These calculated values have been blurred a little, so none is exact

{"formula": "4H-SiC", "sg": "P63mc", "case": "Si on C's site next to interstitial F", "xc": "approximate HSE06", "(-/+) level relative to the valence band maximum [eV]": 1.27}
{"formula": "HfO2", "sg": "Pca21", "case": "Sr on Hf's site next to interstitial H", "xc": "approximate HSE06", "remark": "the host may rearrange around Sr_Hf–H_i(+2); the host may rearrange around Sr_Hf(+2)", "binding energy Eb for Fermi level at the host's own trapped hole's level (energy released on pairing) [eV]": -0.35}